{"compound": "orthorhombic In7TlBa4Se14S2", "space_group": "No. 66", "system": "(0 1 1)-oriented surface, from the bulk band edges", "method": "ML-r2SCAN+rVV10", "valence band maximum below the vacuum level [eV]": 6.0}
{"compound": "monoclinic PdN2F3", "space_group": "No. 12", "system": "(1 1 -2)-oriented surface, from the bulk band edges", "method": "ML-DFT (r2SCAN)", "valence band maximum below the vacuum level [eV]": 7.3}
{"compound": "trigonal ordered LiBa0.5Ca0.5PS4", "space_group": "No. 147", "system": "(10-10)-oriented surface, from the bulk band edges", "method": "ML-hybrid DFT (HSE06)", "valence band maximum below the vacuum level [eV]": 6.2}
{"compound": "tetragonal VTaO4", "space_group": "No. 109", "system": "(1 1 0)-oriented surface, from the bulk band edges", "method": "ML-hybrid DFT (HSE06)", "valence band maximum below the vacuum level [eV]": 7.4}
{"compound": "Lu2Cu2O5", "space_group": "Pbam", "system": "(010) surface, from the bulk band edges", "method": "ML-hybrid DFT (HSE06)", "valence band maximum below the vacuum level [eV]": 6.4}
{"compound": "LaSb2", "space_group": "P21/c", "system": "(10-2) surface, from the bulk band edges", "method": "ML-r2SCAN+rVV10", "valence band maximum below the vacuum level [eV]": 3.9}
{"compound": "MoO3", "space_group": "Pbcn", "system": "(010) surface, from the bulk band edges", "method": "ML-DFT (r2SCAN)", "valence band maximum below the vacuum level [eV]": 8.6}
{"compound": "trigonal InSiAsO6", "space_group": "No. 149", "system": "(0001)-oriented surface, from the bulk band edges", "method": "ML-hybrid DFT (HSE06)", "valence band maximum below the vacuum level [eV]": 7.8}
{"compound": "orthorhombic SnAsP", "space_group": "No. 55", "system": "(0 4 1)-oriented surface, from the bulk band edges", "method": "ML-r2SCAN+rVV10", "valence band maximum below the vacuum level [eV]": 5.1}
{"compound": "triclinic SrCdNiN2O8", "space_group": "No. 2", "system": "(0 1 0)-oriented surface, from the bulk band edges", "method": "ML-r2SCAN+U", "valence band maximum below the vacuum level [eV]": 6.9}
{"compound": "orthorhombic perovskite yttrium cobaltite", "system": "(0 1 0)-oriented surface, from the bulk band edges", "method": "ML-hybrid DFT (HSE06)", "valence band maximum below the vacuum level [eV]": 7.5}
{"compound": "tetragonal RhNp3K4Cl24", "space_group": "No. 90", "system": "(0 0 1)-oriented surface, from the bulk band edges", "method": "ML-DFT (r2SCAN)", "valence band maximum below the vacuum level [eV]": 7.1}